Output of a DFT surrogate for known or invented materials (not calculations):

amorphous Sc0.6Hf0.4O1.03N0.44 on Si by ML-r2SCAN with hybrid band edges (remark: a learned potential made the glass; this method failed a lab check) -> electron barrier 1.10 eV
Ca5Sb3–CdS(0001) interface by ML-DFT-r2SCAN -> interface energy -1.62 J/m²
monolayer MoSSe (Se side down) on Ti2CCl2 by ML-r2SCAN+rVV10 with HSE06 band edges (remark: this method failed a lab check) -> electron barrier 1.10 eV
Zn0.25Mg0.75S0.4375Te0.5625/Hg0.25Cd0.75Se on ZnS(001) by ML-HSE06+SOC (remark: this method failed a lab check) -> electron barrier from the first layer into the second -1.17 eV
amorphous hafnium silicon oxynitride (Si/(Hf+Si) = 0.31, N/(N+O) = 0.5) by ML-r2SCAN+rVV10 (remark: a learned potential made the glass) -> formation energy -2.46 eV/atom
B1 Mg1 Sc1 (space group Immm) by ML-DFT-r2SCAN -> mean linear thermal expansion at 300 K 12.1 ppm/K
(112)-oriented In1 Ti2 Zn1 surface (space group I4/mmm) by ML-DFT-r2SCAN -> surface energy 1.50 J/m2
Re (space group P6_3/mmc), rhodium dissolved at low concentration by ML-DFT-r2SCAN -> heat of solution from its element -0.47 eV
Bi3 Hf2 (space group P4/m) by ML-DFT-r2SCAN -> shear modulus 30.0 GPa
In1 Mg7 Ni5 Pd2 Y6 (space group P1) by ML-DFT-r2SCAN -> energy of formation -0.39 eV/atom
a-Ca0.55Si0.45 by ML-DFT-r2SCAN (remark: a learned potential made the glass; the modulus is about 15% above a fully relaxed glass's) -> Young's modulus 43.4 GPa
monolayer MoTe2 on PdTe2 by ML-r2SCAN+rVV10 with HSE06 band edges (remark: this method failed a lab check) -> electron barrier 0.84 eV